Estimates from a network trained on simulations for possibly hypothetical materials:

[ML-HSE06 with spin–orbit coupling] junction between Hg0.4375Mg0.5625S0.5Se0.5 and In0.875Ga0.125As0.6875P0.3125, coherently strained to (001)-oriented InP (remark: this method failed a lab check): hole barrier from the first layer into the second = -1.04 eV
[ML-HSE06 with spin–orbit coupling] junction between InxGa1−xAs (x = 0.5) and GaAs1−xSbx (x = 0.75), coherently strained to (001)-oriented GaAs (remark: this method failed a lab check): hole barrier from the first layer into the second = -0.73 eV
[ML-HSE06 with spin–orbit coupling] junction between In0.75Al0.1875Ga0.0625As and InxAl1−xSb (x = 0.25), coherently strained to (001)-oriented In0.0625Al0.9375Sb (remark: this method failed a lab check): hole barrier from the first layer into the second = -0.25 eV
[ML-HSE06 with spin–orbit coupling] In0.5Ga0.5P/AlP0.625Sb0.375 on GaAs0.9375P0.0625(001) (remark: this method failed a lab check): hole barrier from the first layer into the second = -0.49 eV
[ML-HSE06 with spin–orbit coupling] junction between MgxZn1−xO (x = 0.375) and CdxZn1−xO (x = 0.0625), coherently strained to (0001)-oriented In0.3125Ga0.6875N (remark: this method failed a lab check): hole barrier from the first layer into the second = -0.32 eV
[ML-HSE06 with spin–orbit coupling] junction between MgTe1−xSex (x = 0.75) and Al0.125Ga0.875As0.625P0.375, coherently strained to (001)-oriented GaP (remark: this method failed a lab check): hole barrier from the first layer into the second = -0.77 eV
[ML-HSE06 with spin–orbit coupling] junction between In0.3125Ga0.6875As0.4375P0.125Sb0.4375 and In0.875Al0.125As0.8125Sb0.1875, coherently strained to (110)-oriented GaP0.1875Sb0.8125 (remark: this method failed a lab check): hole barrier from the first layer into the second = 0.07 eV
[ML-HSE06 with spin–orbit coupling] junction between InP and CdS1−xSex (x = 0.1875), coherently strained to (001)-oriented AlAs0.5Sb0.5 (remark: this method failed a lab check): hole barrier from the first layer into the second = 0.77 eV